Machine-learning estimates, not calculations

With ML-estimated HSE, we obtain for substitutional tin on the carbon site complexed with a chlorine interstitial (Sn_C–Cl_i) in 3C-SiC (remark: shallow levels aren't counted) a transition level above valence band (+2/+1) of 0.31 eV. With ML-predicted HSE, we obtain for substitutional titanium on the gallium site complexed with a chromium interstitial (Ti_Ga–Cr_i) in wurtzite GaN a binding energy (positive if they attract) (Ti_Ga(+1) + Cr_i(+3) → Ti_Ga–Cr_i(+4)) of -1.35 eV. Calculations on Zr on Ga's site next to interstitial Cl in beta-Ga2O3 (C2/m) with estimated HSE (remark: shallow levels aren't counted) yield a transition level above valence band (+2/+1) of 2.29 eV. Calculations on substitutional carbon on the oxygen site complexed with substitutional magnesium on the zinc site (C_O–Mg_Zn) in wurtzite ZnO (P63mc) with ML-estimated HSE yield a binding energy (positive if they attract) (C_O(+4) + Mg_Zn(0) → C_O–Mg_Zn(+4)) of 0.02 eV. Calculations on substitutional cadmium on the hafnium site complexed with substitutional germanium on the hafnium site (Cd_Hf–Ge_Hf) in ordered Hf0.5Zr0.5O2 (Pc) (ordered alloy) with ML-predicted HSE (remark: shallow levels aren't counted) yield a transition level above valence band (-2/-4) of 4.52 eV. With ML-predicted r²SCAN, we obtain for Se migration by the interstitial mechanism in YOF (R-3m) (rhombohedral, charge -2) a migration barrier of 1.87 eV. Calculations on an aluminum substitutional complexed with a nitrogen interstitial (Al_C–N_i) in diamond (C) with ML-HSE yield a binding energy (positive if they attract) (Al_C(0) + N_i(+1) → Al_C–N_i(+1)) of 2.42 eV. Calculations on substitutional arsenic on the hafnium site complexed with a beryllium interstitial (As_Hf–Be_i) in monoclinic HfO2 with estimated HSE yield a binding energy (positive if they attract) (As_Hf(-1) + Be_i(0) → As_Hf–Be_i(-1)) of 2.03 eV. With ML-estimated HSE, we obtain for substitutional zinc on the aluminum site complexed with a chlorine interstitial (Zn_Al–Cl_i) in α-Al2O3 a binding energy (positive if they attract) (Fermi level at the valence band's top) of 0.18 eV. With estimated HSE, we obtain for C on O's site next to interstitial Co in cubic Y2O3 (Ia-3) (remark: shallow levels aren't counted) a transition level below conduction band (+7/+5) of 3.8 eV. Calculations on substitutional barium on the molybdenum site complexed with substitutional tungsten on the molybdenum site (Ba_Mo–W_Mo) in molybdenite (MoS2) (P63/mmc) with ML-estimated HSE (remark: shallow levels aren't counted) yield a transition level above valence band (0/-1) of 0.43 eV. Calculations on substitutional nitrogen on the phosphorus site complexed with substitutional yttrium on the gallium site (N_P–Y_Ga) in zinc-blende GaP (F-43m) with surrogate HSE yield a binding energy (positive if they attract) (Fermi level at the conduction band's bottom) of 0.61 eV. Calculations on substitutional boron on the silicon site complexed with substitutional tellurium on the nitrogen site (B_Si–Te_N) in beta-Si3N4 (P63/m) with surrogate HSE yield a binding energy (positive if they attract) (B_Si(-1) + Te_N(-1) → B_Si–Te_N(-2)) of 0.59 eV. With ML-estimated HSE, we obtain for Sb migration by the interstitial mechanism in ZrO2 (P21/c) (monoclinic, charge +1) a migration barrier of 2.21 eV. With estimated HSE, we obtain for tantalum interstitial migration in hexagonal La2O3 (P-3m1) (doubly positive) a migration barrier of 1.72 eV. With surrogate r²SCAN, we obtain for cobalt interstitial migration in rutile GeO2 (P42/mnm) (singly positive) a migration barrier of 0.6 eV. With estimated r²SCAN, we obtain for diffusion of the Ti_Si-Vac_Si complex in diamond-cubic Si (Fd-3m) (singly positive) a migration barrier of 1.85 eV. With surrogate r²SCAN, we obtain for diffusion of the C_O-Vac_O complex in tetragonal SnO (P4/nmm) (doubly negative) a migration barrier of 2.05 eV. Calculations on antimony interstitial migration in rhombohedral LiTaO3 (R3c) (net charge +5) with ML-estimated r²SCAN yield a migration barrier of 3.5 eV. Calculations on substitutional lanthanum on the gallium site complexed with substitutional molybdenum on the gallium site (La_Ga–Mo_Ga) in ZB GaAs with estimated HSE (remark: shallow levels aren't counted) yield a transition level above valence band (0/-1) of 1.18 eV. With ML-predicted HSE, we obtain for substitutional selenium on the oxygen site complexed with a silicon vacancy defect (Se_O–Vac_Si) in quartz (SiO2) (P3221) (remark: shallow levels aren't counted) a transition level above valence band (0/-1) of 5.15 eV. With ML-predicted HSE, we obtain for C migration by the vacancy mechanism in In2O3 (Ia-3) (bixbyite, on O's site, paired with a vacancy of O, charge +2) a migration barrier of 1.82 eV.